Q: What does ML-HSE06+SOC give for Zn0.875Cd0.125Se0.3125Te0.6875/ZnTe on ZnTe(110) (remark: this method failed a lab check)?
A: The VBO (first layer − the second layer) is -0.2 eV.

Task: estimate the ML-r²SCAN result for BeSi2B2O8 in I4_1/acd, tetragonal.
Answer: elastic shear modulus 151 GPa

Task: estimate the ML-r²SCAN result for the (100) facet of WNiRhIr in I-4m2, tetragonal.
Answer: surface energy 2.9 J/m2

Q: What does ML-r²SCAN give for amorphous Te0.66Ge0.15Si0.1Se0.09 (remark: a learned potential made the glass)?
A: The static k value is 20.

Q: What does ML-HSE06+SOC give for the junction between In0.25Al0.6875Ga0.0625As and Zn0.625Mg0.375S, pseudomorphic on GaAs(001) (remark: this method failed a lab check)?
A: The CBO (second layer − the first layer) is 0.0 eV.

Q: What does ML-r²SCAN give for the (107) facet of Sr6Zn2Bi in Immm, orthorhombic?
A: The E_vac − EF is 2.7 eV.

Task: estimate the ML-r²SCAN result for amorphous SiO2/HfO2 with an oxide layer of 75% Mo and 25% Al (remark: a learned potential made the glass; this method failed a lab check; the HfO2 is largely crystalline).
Answer: shift in threshold voltage -0.08 V

Q: What does ML-r2SCAN+rVV10 with HSE06 band edges give for Y on Hg's site in MgHgSn2As4 in I-4 (in the growth that favours it most) (remark: further charges may be stable)?
A: The formation energy with the Fermi level at midgap is 1.3 eV.